Surrogate-model predictions

Compound & Method & Remark & Work of separation [J/m²] \\
\hline
Co(0001)/orthorhombic perovskite-type CaSnO3(001) interface & surrogate r2SCAN+rVV10 & this method failed a lab check: a work of adhesion's change between two substrates & 2.11 \\
Pm-3m TbHg(111) on Pm-3m CoGa(111) & surrogate r2SCAN+rVV10 & - & 3.33 \\
hexagonal PdTe(10-10) on a rhombohedral InF3(01-12) substrate & surrogate r2SCAN+rVV10 & this method failed a lab check: work of separation & 0.42 \\
rhombohedral CuAlO2(01-12) on a cubic GaP(110) substrate & surrogate r2SCAN+rVV10 & - & 0.43 \\
trigonal Nd2O2Se(01-11) on an orthorhombic ZnCl2(100) substrate & surrogate r2SCAN+rVV10 & - & 0.87 \\
tetragonal BaNb4O6(001) on a cubic SnF3(100) substrate & surrogate r2SCAN+rVV10 & this method failed a lab check: work of separation & 1.01 \\
hexagonal ScB2(0001) on a cubic NbN(100) substrate & surrogate r2SCAN+rVV10 & - & 3.81 \\
cubic TaIr3(100) on a monoclinic CoGe(001) substrate & surrogate r2SCAN+rVV10 & - & 4.85 \\
C2/m NbSb2(20-1) on I4/mmm Ba2PbO4(110) & surrogate r2SCAN+rVV10 & this method failed a lab check: work of separation & 1.24 \\
tetragonal CuAl2(211) on an orthorhombic CaAg(010) substrate & surrogate r2SCAN+rVV10 & - & 1.75 \\
cubic AlP(110) on a tetragonal NdSF(001) substrate & surrogate r2SCAN+rVV10 & - & 0.66 \\
orthorhombic NiB(010) on a tetragonal YSi2(001) substrate & surrogate r2SCAN+rVV10 & - & 2.51 \\